Machine-learning estimates, not calculations

ML-estimated r2SCAN+rVV10 gives Im-3m Mo(110) on P3112 V6C5(0001) a work of separation W$_{sep}$ of 6.06 J/m2. ML-estimated r2SCAN+rVV10 predicts that a TaO$_{2}$ (101) (P4$_{2}$/mnm)/Cu (100) (Fm$\bar{3}$m) stack has a work of separation W$_{sep}$ of 1.7 J/m2.